# Estimates from a network trained on simulations (not simulated directly)

Calculations on iron(III) oxide-hydroxide in R3m with ML-r²SCAN yield a static dielectric constant κ of 12.6. With ML-HSE06 + SOC, we obtain for Hg0.5Mg0.5Te/Hg0.5Mg0.5S0.125Se0.125Te0.75 on CdTe(001) (remark: this method failed a lab check) a valence band lineup (Hg$_{0.5}$Mg$_{0.5}$Te measured from Hg$_{0.5}$Mg$_{0.5}$S$_{0.125}$Se$_{0.125}$Te$_{0.75}$) of 0.04 eV. Calculations on Rb$_4$SnTeSe$_3$ in Pmn2$_1$ with ML-r2SCAN+rVV10 yield a ΔH$_f$ of -1.14 eV atom⁻¹. Calculations on the (1 3 1) facet of Fe-Pd compound FePd$_5$ in Cmmm with ML-RPBE yield a RPBE adsorption energy of H of -0.34 eV. Calculations on the (1 0 $\bar{1}$) potassium hydrogen disulfate surface in P2$_1$/c with ML-r²SCAN yield an ionization energy of 8.10 eV. With ML-r2SCAN+rVV10 with HSE06 band edges, we obtain for a trigonal Co$_2$AlSi$_2$(11$\bar{2}$0) contact on orthorhombic Si$_2$CN$_4$(100) (remark: this method failed a lab check) an n-type SBH of 3.27 eV. With ML-HSE06, we obtain for Zn$_2$MoO$_4$(SeO$_3$) in P2$_1$ an electronic contribution to the dielectric constant of 3.29. Calculations on the (001) surface of MgGe2O4 in P212121 (from the bulk band edges) with ML-HSE06 yield an ionization energy of 6.60 eV.